Calculated results with some random noise added

approximate DFT-r2SCAN run on aluminium arsenide, diffusion of the Ga_Al-V_Al complex, triply negative finished: migration barrier in all three dimensions = 1.88 eV
approximate DFT-HSE06 run on boron nitride (F-43m), Zr_i migration, zinc-blende, doubly positive finished: migration barrier in all three dimensions = 3.5 eV
approximate DFT-HSE06 run on YF3 (Pnma), Pd migration by the interstitial mechanism, orthorhombic, charge 0 finished: energy barrier for migration along [0 1 0] = 0.17 eV
approximate DFT-r2SCAN run on elemental silicon, La_i migration, triply positive (remark: At the highest saddle the closed shell isn't the lowest electronic state; If the spin changes on the way, to 2 unpaired electrons, the barrier in r2SCAN could be as low as 0.94 eV; If the spin changes on the way, to 2 unpaired electrons, the barrier in HSE06 could be as low as 1.17 eV) finished: migration barrier in all three dimensions = 1.21 eV